MoNi$_4$/AlN(000$\bar{1}$) metal-semiconductor junction by ML-DFT (r2SCAN) → interface energy 2.64 J/m²
RhSn on Si(001), with segregated Zn by ML-DFT (r2SCAN) → interface energy 0.43 J/m²
WGe$_2$/InGaP$_2$(110) metal-semiconductor junction by ML-DFT (r2SCAN) → interface energy 1.15 J/m²
MoN on diamond(111) by ML-DFT (r2SCAN) → interface energy 0.36 J/m²
IrTe$_2$/Ge(001) metal-semiconductor junction by ML-DFT (r2SCAN) → interface energy 0.61 J/m²
Nb/β-Ga$_2$O$_3$($\bar{2}$01) metal-semiconductor junction by ML-DFT (r2SCAN) → interface energy -1.71 J/m²
ErPt$_2$/GaN(000$\bar{1}$) metal-semiconductor junction by ML-DFT (r2SCAN) → interface energy 1.08 J/m²
Hf$_2$Cu/CdSe(000$\bar{1}$) metal-semiconductor junction by ML-DFT (r2SCAN) → interface energy -0.36 J/m²
FeZn$_{13}$/AlGaN$_2$(0001) metal-semiconductor junction by ML-DFT (r2SCAN) → interface energy 1.21 J/m²
PtGe$_2$/SiGe(110) metal-semiconductor junction by ML-DFT (r2SCAN) → interface energy 0.72 J/m²
SrVO3 on AlGaSb2(001) by ML-DFT (r2SCAN) → interface energy -1.68 J/m²
VIr/AlGaN$_2$(0001) metal-semiconductor junction by ML-DFT (r2SCAN) → interface energy 1.09 J/m²
TaIr3 on InGaAs2(001) by ML-DFT (r2SCAN) → interface energy 1.39 J/m²
Sc5Pb3 on O-terminated diamond(001) by ML-DFT (r2SCAN) → interface energy -5.83 J/m²
TiSe/BAs(001) metal-semiconductor junction by ML-DFT (r2SCAN) → interface energy 0.78 J/m²
ZrMo2 on AlGaN2(000-1) by ML-DFT (r2SCAN) → interface energy -0.57 J/m²